crystal	functional	remark	valence band step from the substrate to the film [eV]
SrCO₃(001) (Pnma) covered by Ga₂O₃(011̄2) (R3̄c), lattice match 2	ML-r²SCAN+rVV10 with HSE06 band edges	-	0.3
La₂O₃(0001) (P3̄m1) covered by LiCoO₂(0001) (R3̄m)	ML-r²SCAN+rVV10 with HSE06 band edges	-	0.7
I-43m Li3NbO4(100) on Fd-3m Ge(100)	ML-r²SCAN+rVV10 with HSE06 band edges	-	-4.1
HfS₂(0001) (P3̄m1) covered by AlInN₂(110) (Pmc2₁) [wurtzite (10-10)]	ML-r²SCAN+rVV10 with HSE06 band edges	-	0.7
Cu₂CdGeTe₄(110) (I4̄2m) covered by GaN(110) (F4̄3m), lattice match 2	ML-r²SCAN+rVV10 with HSE06 band edges	-	-1.5
NiF₂(110) (P4₂/mnm) covered by Mg₂Ge(110) (Fm3̄m)	ML-r²SCAN+rVV10 with HSE06 band edges	-	3.9
AgAlS₂(101) (I4̄2d) covered by PbTe(110) (Fm3̄m)	ML-r²SCAN+rVV10 with HSE06 band edges	-	1.0
P42/mnm MgF2(101) on P-3m1 ZrSe2(0001)	ML-r²SCAN+rVV10 with HSE06 band edges	-	-4.5
Immm RbO(001) on Fm-3m CaTe(100)	ML-r²SCAN+rVV10 with HSE06 band edges	-	1.3
InGaP₂(112) (P4̄m2) [zincblende (110)] covered by ZnTe(110) (F4̄3m)	ML-r²SCAN+rVV10 with HSE06 band edges	-	0.1
Ba₂ZnN₂(001) (I4/mmm) covered by PtO₂(110) (Pnnm)	ML-r²SCAN+rVV10 with HSE06 band edges	-	-0.8
Cmce Ba5Sb4(100) on Pnma YScO3(100)	ML-r²SCAN+rVV10 with HSE06 band edges	-	3.4
YAlO₃(110) (Pnma) covered by GeTe(100) (Fm3̄m), lattice match 2	ML-r²SCAN+rVV10 with HSE06 band edges	-	4.4
Fm-3m ThO2(110) on Pnma SrH2(001)	ML-r²SCAN+rVV10 with HSE06 band edges	-	-1.4
In₄Te₃(010) (Pnnm) covered by Si₃Ge(210) (P4̄m2) [diamond structure (310)]	ML-r²SCAN+rVV10 with HSE06 band edges	-	-0.2
P63/mmc BN(0001) on I-43m Li3NbO4(110)	ML-r²SCAN+rVV10 with HSE06 band edges	-	0.7
Amm2 BaTiO3(100) on Pmc21 AlInN2(010) [wurtzite (10-10)]	ML-r²SCAN+rVV10 with HSE06 band edges	-	-1.1
Ge₂ON₂(110) (Cmc2₁) covered by ZrSe₂(0001) (P3̄m1)	ML-r²SCAN+rVV10 with HSE06 band edges	-	1.3
OsSb₂(110) (Pnnm) covered by 4H SiC(112̄0)	ML-r²SCAN+rVV10 with HSE06 band edges	-	-0.7
Fm-3m Na2S(110) on P4/nmm ThOTe(001)	ML-r²SCAN+rVV10 with HSE06 band edges	-	-0.5
Pnma PrScO3(100) on F-43m GaAs(100)	ML-r²SCAN+rVV10 with HSE06 band edges	4f levels left out	-3.4
MoTe₂(0001) (P6₃/mmc) covered by GeO₂(011̄1) (P3₁21)	ML-r²SCAN+rVV10 with HSE06 band edges	-	-3.7
YNbO₄(010) (C2/c) covered by LaYO₃(110) (Pnma)	ML-r²SCAN+rVV10 with HSE06 band edges	-	1.2
ZrO₂(101) (P4₂/nmc) covered by SnTe(100) (Fm3̄m)	ML-r²SCAN+rVV10 with HSE06 band edges	-	4.4